Surrogate-model predictions

estimated r2SCAN+rVV10 gives hexagonal WB2 (10-12)/hexagonal WC (10-11) a W_sep of 4.9 J m⁻².
estimated r2SCAN+rVV10 predicts that hexagonal MnAs (10-10)/orthorhombic LaGaO3 (100) (remark: this method failed a lab check: work of separation) has a W_sep of 1.2 J m⁻².
estimated r2SCAN+rVV10 gives cubic CsAu (110)/trigonal MgI2 (0001) a W_sep of 0.2 J m⁻².
estimated r2SCAN+rVV10 gives Pnma Sr2Si(100) on Ia-3 Sc2O3(100) a W_sep of 1.8 J m⁻².
estimated r2SCAN+rVV10 gives the CuAu (101)–YB-terminated YB2 (11−21) interface (remark: this method has passed no lab check, and failed one on pairs that react) a W_sep of 2.5 J m⁻².
estimated r2SCAN+rVV10 gives hexagonal RhTe (10-11)/trigonal TiSe2 (0001) a W_sep of 0.8 J m⁻².
estimated r2SCAN+rVV10 predicts that P63/mmc Tb(0001) on I4/mmm Ca4As2O(001) (remark: this method failed a lab check: work of separation) has a W_sep of 1.2 J m⁻².
estimated r2SCAN+rVV10 predicts that orthorhombic Mo2C (010)/rhombohedral LaAlO3 (0001) (remark: this method failed a lab check: work of separation) has a W_sep of 2 J m⁻².
estimated r2SCAN+rVV10 predicts that CuAu(101) on NbB(111) (CrB structure) (remark: this method has passed no lab check, and failed one on pairs that react) has a W_sep of 3.2 J m⁻².
estimated r2SCAN+rVV10 gives rhombohedral RbLaSe2 (0001)/rhombohedral NaYS2 (0001) a W_sep of 0.8 J m⁻².
estimated r2SCAN+rVV10 gives cubic TiC (100)/orthorhombic Cu3PSe4 (010) (remark: this method failed a lab check: work of separation) a W_sep of 1 J m⁻².
estimated r2SCAN+rVV10 gives hexagonal NbAu2 (10-10)/rhombohedral Y2C (10-14) a W_sep of 3 J m⁻².
estimated r2SCAN+rVV10 gives orthorhombic Nb2B3 (010)/cubic AuZn (100) a W_sep of 4.2 J m⁻².
estimated r2SCAN+rVV10 predicts that Pnnm CrB4(100) on Im-3m Ta(110) has a W_sep of 7.7 J m⁻².
estimated r2SCAN+rVV10 predicts that P4132 Ta3Al2C(100) on P4/nmm BaHCl(001) (remark: this method failed a lab check: work of separation) has a W_sep of 0.7 J m⁻².
estimated r2SCAN+rVV10 gives P63/mmc Mg(10-10) on Imm2 Cu2GeTe3(010) a W_sep of 0.9 J m⁻².
estimated r2SCAN+rVV10 gives hexagonal Zr (10-11)/trigonal Ge3N4 (10-10) (remark: this method failed a lab check: work of separation) a W_sep of 4.3 J m⁻².
estimated r2SCAN+rVV10 gives orthorhombic V3B4 (001)/tetragonal Mo2N (001) a W_sep of 6.4 J m⁻².
estimated r2SCAN+rVV10 predicts that F-43m ZnSe(100) on I4/mcm AgAuF4(100) has a W_sep of 0.6 J m⁻².
estimated r2SCAN+rVV10 gives Pm-3n V3Sb(110) on P-62m Pt2Ge(10-11) a W_sep of 5.1 J m⁻².
estimated r2SCAN+rVV10 predicts that cubic PtSn2 (110)/trigonal Sc2C (10-10) has a W_sep of 1.9 J m⁻².
estimated r2SCAN+rVV10 gives P213 CoSi(100) on Fm-3m Cs2GeF6(111) (remark: this method failed a lab check: work of separation) a W_sep of 0.3 J m⁻².
estimated r2SCAN+rVV10 predicts that orthorhombic Nb2C (201)/hexagonal Sm (0001) has a W_sep of 3.3 J m⁻².
estimated r2SCAN+rVV10 predicts that TiSi2 (111) [Fddd]/hexagonal Sr (0001) has a W_sep of 1.9 J m⁻².